Machine-learning estimates, not calculations

Formula  Symmetry  System  Method  Remark  Result
cubic BN  -  nearest-neighbor pair of Sr substituting for B and a Sr atom occupying a B site  ML-estimated HSE06  -  fixed-charge binding energy (q = -2) -0.2 eV
4H-SiC  -  interstitial K beside Sc in place of one Si atom  estimated HSE06  -  energy released by the reaction Sc_Si(-1) + K_i(+1) → Sc_Si–K_i(0) 0.81 eV
monoclinic HfO2  -  Cu_i-Cu_i pair  ML-predicted HSE06  -  neutral-state association energy 1.31 eV
Y2O3  Ia-3  Pt migration by the interstitial mechanism, bixbyite, charge +4  ML-estimated r2SCAN  -  migration enthalpy 2.23 eV
tetragonal SrTiO3  -  Fe on Ti's site next to N on O's site  ML-HSE06  -  pair binding energy (Fe_Ti(-1) + N_O(+2) → Fe_Ti–N_O(+1)) 0.44 eV
germanium  -  Al at a site normally held by Ge directly beside a single Te atom replacing Ge  ML-predicted HSE06  -  binding energy (positive if they attract) (Al_Ge(-1) + Te_Ge(+2) → Al_Ge–Te_Ge(+1)) 0.84 eV
zinc-blende GaAs  F-43m  vacant As site beside a Ca_Ga substitution  ML-HSE06  shallow levels aren't counted  thermodynamic charge transition level (+2/0) from the valence band 0.23 eV
wurtzite GaN  -  substitutional boron on the gallium sublattice next to silicon at a nitrogen site  ML-estimated HSE06  shallow levels aren't counted  ε(+1/0) above the valence band maximum 1.29 eV
β-Si3N4  -  Hf on Si's site next to Sn on Si's site  surrogate HSE06  -  charge-conserving binding energy for Hf_Si(0) + Sn_Si(0) → Hf_Si–Sn_Si(0) -0.1 eV
SiGe, ordered as zinc blende (the real alloy is random)  -  extra C atom between lattice sites with B substituting for Si as its nearest neighbour  ML-predicted HSE06  -  charge-conserving binding energy for B_Si(-1) + C_i(+1) → B_Si–C_i(0) 1.31 eV
wurtzite AlN  -  Mn on Al's site next to interstitial Cr  estimated HSE06  -  energy lowering upon pairing, Mn_Al(-1) + Cr_i(-1) → Mn_Al–Cr_i(-2) 0.7 eV
molybdenite (MoS2)  P63/mmc  nearest-neighbour configuration of a single W atom replacing Mo and Ga substituting for Mo  ML-estimated HSE06  -  pair binding energy for a Fermi level at the conduction band's bottom -0.18 eV